{"formula": "rhombohedral Sr3Pt3Br2O14", "sg": "R3, rhombohedral", "xc": "ML-r2SCAN", "hole polaron coupling constant (Froehlich alpha)": 7.1}
{"formula": "monoclinic BaW2O4(VO4)2", "sg": "P2_1/c, monoclinic", "xc": "ML-r2SCAN", "second-order elastic constant C44 [GPa]": 35.7}
{"formula": "GdCrOTe2", "sg": "C2/m", "xc": "ML-r2SCAN", "volume dependence of the magnetic moment, ∂ln m/∂ln V": 0.23}
{"formula": "RuGa", "sg": "P4/nmm", "xc": "ML-r2SCAN", "ΘD [K]": 420}
{"formula": "tetragonal BaIr2BAs", "sg": "I4mm, tetragonal", "xc": "ML-r2SCAN", "energy of formation including the spin-orbit interaction [eV atom⁻¹]": -0.69}
{"formula": "monoclinic PbTaF7", "sg": "P2_1/m, monoclinic", "xc": "ML-r2SCAN", "Debye temperature from the mean phonon frequency [K]": 516}
{"formula": "GaScO3", "sg": "R-3c", "xc": "ML-r2SCAN", "second-order elastic constant C12 [GPa]": 178}
{"formula": "Ag2SnTe3", "sg": "Cm", "case": "(20-1) surface", "xc": "ML-r2SCAN+rVV10", "estimated forbidden gap width at the crystal surface [eV]": 0.07}
{"formula": "rhombohedral Ra8CoN4", "sg": "R-3m, rhombohedral", "xc": "ML-r2SCAN+rVV10", "ρλ product along the least favorable axis [×10⁻¹⁶ Ω m²]": 186}
{"formula": "trigonal WMo2Ag2Se4", "sg": "P3m1, trigonal", "xc": "ML-r2SCAN+rVV10", "V/N [Å3/atom]": 20.1}
{"formula": "cubic InZnO4", "sg": "F-43m, cubic", "xc": "ML-r2SCAN", "interband imaginary permittivity ε″ at 1 eV": 2.36}
{"formula": "amorphous Nb–Zr–Ta–Co (50 at.% Nb, 32 at.% Zr, 12 at.% Ta and 6 at.% Co)", "xc": "ML-r2SCAN", "remark": "a learned potential made the glass", "mean bond distance [angstrom]": 3.051}